Approximate values: calculated results with some random noise added.

This section concerns In0.5625Al0.4375As0.375Sb0.625/In0.875Al0.125As0.5Sb0.5 on GaSb(001), whose band offset VBM(In₀.₅₆₂₅Al₀.₄₃₇₅As₀.₃₇₅Sb₀.₆₂₅) − VBM(In₀.₈₇₅Al₀.₁₂₅As₀.₅Sb₀.₅) in approximate HSE06 + SOC is 0.0 eV.
The table lists the approximate HSE06 + SOC band offset VBM(Al₀.₆₈₇₅Ga₀.₃₁₂₅Sb) − VBM(In₀.₂₅Ga₀.₇₅Sb) for the AlGaSb (Al content 68.75%)/InGaSb (In content 25%) heterojunction on a (001) GaSb substrate as about -0.4 eV.
Result for the InGaN (In content 25%)/GaN heterojunction on a (10−10) GaN substrate (remark: this method failed a lab check: barrier for holes), approximate HSE06 + SOC level, band offset VBM(In₀.₂₅Ga₀.₇₅N) − VBM(GaN): about 0.03 eV.
Our approximate HSE06 + SOC estimate of the band offset VBM(Hg₀.₆₈₇₅Mg₀.₃₁₂₅Se) − VBM(MgS₀.₆₂₅Te₀.₃₇₅) for the HgMgSe (Hg content 68.75%)/MgSTe (Te content 37.5%) heterojunction on a (110) CdS₀.₁₂₅Se₀.₈₇₅ substrate is 0.20 eV.
The value we adopt for the approximate HSE06 + SOC band offset VBM(ZnSe₀.₃₁₂₅Te₀.₆₈₇₅) − VBM(InP) of the ZnSeTe (Te content 68.75%)/InP heterojunction on a (110) InP substrate is about 0.4 eV.
For reference, the approximate HSE06 + SOC band offset VBM(GaSb) − VBM(In₀.₅₆₂₅Ga₀.₄₃₇₅As₀.₂₅Sb₀.₇₅) for the GaSb/In₀.₅₆₂₅Ga₀.₄₃₇₅As₀.₂₅Sb₀.₇₅ heterojunction on a (001) GaSb substrate is about -0.05 eV.
For the AlGaAs (Al content 37.5%)/In₀.₆₈₇₅Al₀.₂₅Ga₀.₀₆₂₅As heterojunction on a (110) AlAs₀.₆₈₇₅Sb₀.₃₁₂₅ substrate, the band offset VBM(Al₀.₃₇₅Ga₀.₆₂₅As) − VBM(In₀.₆₈₇₅Al₀.₂₅Ga₀.₀₆₂₅As) at the approximate HSE06 + SOC level of theory is 0.2 eV.
Applied to the GaN/AlGaN (Al content 37.5%) heterojunction on a (0001) GaN substrate (remark: this method failed a lab check: barrier for holes), approximate HSE06 + SOC gives the band offset VBM(GaN) − VBM(Al₀.₃₇₅Ga₀.₆₂₅N) as 0.3 eV.
Density functional theory with approximate HSE06 + SOC puts the band offset VBM(AlAs) − VBM(In₀.₁₂₅Ga₀.₈₇₅P₀.₈₇₅Sb₀.₁₂₅) for the AlAs/In₀.₁₂₅Ga₀.₈₇₅P₀.₈₇₅Sb₀.₁₂₅ heterojunction on a (001) GaAs substrate at -0.41 eV.
The short answer is that the approximate HSE06 + SOC band offset VBM(InAs) − VBM(GaAs₀.₁₂₅Sb₀.₈₇₅) for InAs/GaAs0.125Sb0.875 on InAs(001) is about -0.73 eV.
For a system consisting of Zn0.0625Cd0.9375Te/Cd0.6875Mg0.3125Te on CdTe(110), the approximate HSE06 + SOC band offset VBM(Zn₀.₀₆₂₅Cd₀.₉₃₇₅Te) − VBM(Cd₀.₆₈₇₅Mg₀.₃₁₂₅Te) is about 0.27 eV.
The approximate HSE06 + SOC band offset VBM(In₀.₄₃₇₅Ga₀.₅₆₂₅As₀.₆₈₇₅Sb₀.₃₁₂₅) − VBM(Al₀.₄₃₇₅Ga₀.₅₆₂₅As₀.₀₆₂₅Sb₀.₉₃₇₅) for In0.4375Ga0.5625As0.6875Sb0.3125/Al0.4375Ga0.5625As0.0625Sb0.9375 on InAs(001) is -0.37 eV.
The approximate HSE06 + SOC prediction for the band offset VBM(In₀.₁₂₅Al₀.₈₇₅P) − VBM(In₀.₆₈₇₅Ga₀.₃₁₂₅P) of the InAlP (In content 12.5%)/InGaP (In content 68.75%) heterojunction on a (001) GaAs₀.₉₃₇₅Sb₀.₀₆₂₅ substrate is -0.25 eV.
In the case of the Ge/Zn₀.₃₁₂₅Mg₀.₆₈₇₅S₀.₅Se₀.₅ heterojunction on a (110) Ge substrate, the band offset VBM(Ge) − VBM(Zn₀.₃₁₂₅Mg₀.₆₈₇₅S₀.₅Se₀.₅) from approximate HSE06 + SOC is about 2.6 eV.
